Estimates from a network trained on simulations for real and hypothetical materials

With ML-r2SCAN+rVV10, we obtain for F-43m ZnTe(110) on Pm-3m CsAu(110) (remark: this method failed a lab check) a work of separation of 0.55 J m-2.
With ML-r2SCAN+rVV10, we obtain for a V2GaC(10-10) (P63/mmc)/PbSe(110) (Fm-3m) stack, coincidence cell 3 (remark: this method failed a lab check) a work of separation of 0.89 J m-2.
Calculations on a CaMg2Bi2(0001) (P-3m1)/Ca2Ga2O5(010) (Ima2) stack with ML-r2SCAN+rVV10 (remark: this method failed a lab check) yield a work of separation of 1.37 J m-2.
With ML-r2SCAN+rVV10, we obtain for P-6m2 WC(10-10) on Pnma MgB4(101) (remark: this method failed a lab check) a work of separation of 3.10 J m-2.
Calculations on a TaIr3(110) (Pm-3m)/HfSiS(001) (P4/nmm) stack with ML-r2SCAN+rVV10 (remark: this method failed a lab check) yield a work of separation of 2.30 J m-2.
Calculations on P6/mmm YSi2(10-10) on R-3m CuGaO2(01-12) with ML-r2SCAN+rVV10 (remark: this method failed a lab check) yield a work of separation of 0.99 J m-2.
With ML-r2SCAN+rVV10, we obtain for a CaCl2(010) (Pnnm)/Hf(0001) (P63/mmc) stack (remark: this method failed a lab check) a work of separation of 1.18 J m-2.
Calculations on P63/mmc LaSeF(10-10) on Fm-3m NaCl(100) with ML-r2SCAN+rVV10 (remark: this method failed a lab check) yield a work of separation of 0.36 J m-2.
With ML-r2SCAN+rVV10, we obtain for a Bi2Al4O9(010) (Pbam)/CuInSe2(101) (I-42d) stack, coincidence cell 2 (remark: this method failed a lab check) a work of separation of 0.38 J m-2.
With ML-r2SCAN+rVV10, we obtain for Pm-3m FeNi3(100) on C2/m As2Te3(001) (remark: this method failed a lab check) a work of separation of 2.67 J m-2.
With ML-r2SCAN+rVV10, we obtain for a LaScO3(100) (Pnma)/CaSnF6(01-12) (R-3) stack (remark: this method failed a lab check) a work of separation of 1.29 J m-2.
Calculations on a Rb2TeCl6(100) (Fm-3m)/Ba2OTe(001) (P4/nmm) stack with ML-r2SCAN+rVV10 (remark: this method failed a lab check) yield a work of separation of 0.19 J m-2.